These calculated values have been blurred a little, so none is exact

According to approximate HSE06, a substitutional Nb impurity at the Hf site complexed with interstitial O (Nb_Hf–O_i) in monoclinic HfO2 has a binding energy of the complex (neutral defects, positive means attraction) of 0.98 eV.
At the approximate HSE06 level, a substitutional F impurity at the O site complexed with a Sr monovacancy (F_O–V_Sr) in tetragonal O3SrTi (remark: sensitive to the host's soft mode; the perfect host can distort, which the reference lacks) shows a binding energy of the complex (Fermi level at the conduction band minimum, positive means attraction) of -0.14 eV.
At the approximate HSE06 level, a substitutional C impurity at the Ga site complexed with interstitial N (C_Ga–N_i) in alpha-GaN shows a binding energy of the complex (C_Ga^• + N_i′ → (C_Ga–N_i)^×, positive means attraction) of 3.41 eV.
At the approximate HSE06 level, a substitutional F impurity at the O site complexed with a substitutional Zr impurity at the Al site (F_O–Zr_Al) in alpha-Al2O3 (space group R-3c) shows a binding energy of the complex (F_O^• + Zr_Al^× → (F_O–Zr_Al)^•, positive means attraction) of 0.09 eV.
At the approximate HSE06 level, a substitutional Ga impurity at the Zr site complexed with an interstitial F atom (Ga_Zr–F_i) in monoclinic O2Zr (remark: Ga_Zr–F_i(+1) can rearrange into a lower defect; a lower state of Ga_Zr–F_i(+1) may be missing; F_i(+1) can rearrange into a lower defect; F_i can rearrange into a lower defect) shows a binding energy of the complex (Ga_Zr^× + F_i^• → (Ga_Zr–F_i)^•, positive means attraction) of 2.47 eV.
According to approximate HSE06, W on Hf's site next to a vacancy of O in HfZrO4 (space group Pc) (an ordered alloy) has a binding energy of the complex (W_Hf^× + V_O^• → (W_Hf–V_O)^•, positive means attraction) of 1.18 eV.
At the approximate HSE06 level, F on O's site next to Zr on Ga's site in β-Ga2O3 (space group C2/m) shows a binding energy of the complex (Fermi level at the conduction band minimum, positive means attraction) of -0.55 eV.
At the approximate HSE06 level, a substitutional C impurity at the S site complexed with a substitutional Ti impurity at the Mo site (C_S–Ti_Mo) in molybdenite (MoS2) (space group P63/mmc) shows a binding energy of the complex (Fermi level at the conduction band minimum, positive means attraction) of -0.94 eV.
At the approximate HSE06 level, a substitutional W impurity at the In site complexed with an interstitial F atom (W_In–F_i) in GaInO4Zn (space group P2/m) (chemically ordered alloy) (remark: F_i can rearrange into a lower defect) shows a binding energy of the complex (neutral defects, positive means attraction) of 2.78 eV.
At the approximate HSE06 level, N on Ge's site next to a vacancy of Ge in diamond-cubic Ge (space group Fd-3m) shows a binding energy of the complex (N_Ge^× + V_Ge′ → (N_Ge–V_Ge)′, positive means attraction) of 1.98 eV.
According to approximate HSE06, a substitutional Ge impurity at the Si site complexed with a Si monovacancy (Ge_Si–V_Si) in low quartz (O2Si) (remark: Ge_Si–v_Si(-1) may not be converged; Ge_Si–v_Si can rearrange into a lower defect) has a binding energy of the complex (Ge_Si^× + V_Si′ → (Ge_Si–V_Si)′, positive means attraction) of 1.65 eV.
At the approximate HSE06 level, a substitutional B impurity at the Ga site complexed with a substitutional Mg impurity at the Ga site (B_Ga–Mg_Ga) in zinc-blende AsGa (space group F-43m) shows a binding energy of the complex (neutral defects, positive means attraction) of -0.33 eV.